Neural-network predictions for real and hypothetical materials (not first-principles results).

At the ML-r2SCAN level, RuZr on amorphous Al2O3 with 4.5 O/nm² between them (remark: a learned potential made the glass; this method failed a lab check) shows an effective workfunction Φ_eff of 3.98 eV. At the ML-r2SCAN level, crystalline Rh3Ti on amorphous ZrO2 with 7 O/nm² between them (remark: a learned potential made the glass; this method failed a lab check) shows an effective workfunction Φ_eff of 5.10 eV. At the ML-r2SCAN level, the CdZr/amorphous Al2O3 interface, with 2 O/nm² at the interface (remark: a learned potential made the glass; this method failed a lab check) shows an effective workfunction Φ_eff of 3.83 eV. According to ML-r2SCAN, the largely disordered La3Pt/amorphous HfO2 interface (remark: a learned potential made the glass; this method failed a lab check) has an effective workfunction Φ_eff of 3.32 eV.